Approximate values from a learned model for possibly hypothetical materials (not calculations).

According to ML-r2SCAN with HSE06 band edges, the ZnO(10-10)/NiP interface (remark: this method failed a lab check) has an electron barrier of 0.03 eV.
At the ML-r2SCAN with HSE06 band edges level, the ZnO(0001)/WSi₂ interface (remark: this method failed a lab check) shows an electron barrier of -0.57 eV.
At the ML-r2SCAN with HSE06 band edges level, NbSn2 on AlP(001) (remark: this method failed a lab check) shows an electron barrier of 0.74 eV.
According to ML-r2SCAN with HSE06 band edges, the ZnO(10-10)/PdTe₂ interface (remark: this method failed a lab check) has an electron barrier of 0.49 eV.
According to ML-r2SCAN with HSE06 band edges, the Ge(111)/Zr₅Si₃ interface (remark: this method failed a lab check) has an electron barrier of 0.52 eV.
According to ML-r2SCAN with HSE06 band edges, the AlGaSb₂(001)/TiS interface (remark: this method failed a lab check) has an electron barrier of 0.67 eV.
According to ML-r2SCAN with HSE06 band edges, the GaN(000-1)/WC interface (remark: this method failed a lab check) has an electron barrier of 0.51 eV.
At the ML-r2SCAN with HSE06 band edges level, the β-Ga₂O₃(100)/ScGa₂ interface (remark: this method failed a lab check) shows an electron barrier of 0.00 eV.
At the ML-r2SCAN with HSE06 band edges level, Ru2P on AlAs(001) (remark: this method failed a lab check) shows an electron barrier of 0.84 eV.
According to ML-r2SCAN with HSE06 band edges, the c-BN(001)/Hf₄CuSi₄ interface (remark: this method failed a lab check) has an electron barrier of 3.12 eV.
According to ML-r2SCAN with HSE06 band edges, the c-BN(110)/WP₂ interface (remark: this method failed a lab check) has an electron barrier of 3.05 eV.
According to ML-r2SCAN with HSE06 band edges, the BeTe(001)/RhPb₂ interface (remark: this method failed a lab check) has an electron barrier of 1.95 eV.